Crystal; Space group; Case; Functional; Remark; Result
ScAlFeCo; P4mm; -; ML-r2SCAN meta-GGA; -; E_f -0.2 eV per atom
amorphous Fe58Co33B9; -; -; ML-r2SCAN meta-GGA; a learned potential made the glass; energy of formation from the elements 0.1 eV per atom
PtGa3; R-3m; -; ML-r2SCAN meta-GGA; -; electron-phonon resistivity at 300 K 24 micro-ohm cm
NbCoIrZn; I-4m2; -; ML-r²SCAN, quasi-harmonic to first order; -; mean linear thermal expansion coefficient at 300 K from r2SCAN 8 10⁻⁶/K
hexagonal pentatitanium trisilicide(11-22); -; -; ML-BEEF-vdW, on RPBE's structures; -; adsorption energy ΔE_O calculated with the BEEF-vdW functional -3.1 eV
Cs5Pb7Br2Cl4F15(110); P213; from the bulk band edges; ML-HSE06 hybrid DFT; -; ionization potential 6.5 eV
AgMg2AlTe4; I-42m; -; ML-HSE06 hybrid DFT; -; E_f -0.8 eV per atom
a-Si0.81B0.1Al0.09O1.905; -; -; ML-r²SCAN+rVV10; a learned potential made the glass; energy of formation from the elements -2.9 eV per atom
In0.625Ga0.375As0.25P0.75/GaAs0.8125Sb0.1875 interface, pseudomorphic on In0.1875Ga0.8125As(001); -; -; ML-HSE06+SOC; this method failed a lab check; Ec(second layer) - Ec(first layer) 0.0 eV
Na4PbSi2S6; C2; -; ML-r²SCAN+rVV10; -; hole effective mass mp* 1.2 m₀
a-Si0.46Na0.35Zr0.19O1.475; -; -; ML-r²SCAN+rVV10; a learned potential made the glass; density ρ 3.0 g/cm^3
Cs6Si2SnAu4; Pmmn; temperature: 300; ML-r²SCAN+rVV10; -; Tr(κL)/3 of the isotopically pure material at 300 K (BTE, r2SCAN functional) 0.3 W/m-K
Ba5Mg4In; P4/mmm; -; ML-r2SCAN meta-GGA; -; bulk modulus 18 GPa
HfTaTi3Cu3Ni6; Amm2; -; ML-r2SCAN meta-GGA; -; E_f -0.3 eV per atom
TiN (100) [Fm-3m]/HfGeO4 (001) [I41/a]; -; -; ML-r²SCAN+rVV10 with HSE06 band edges; this method failed a lab check; Ec − EF at the interface 1.1 eV
GaTi2SiN5; P4/nmm; -; ML-r2SCAN meta-GGA; without LO-TO splitting; highest Γ-point phonon frequency 969 cm⁻¹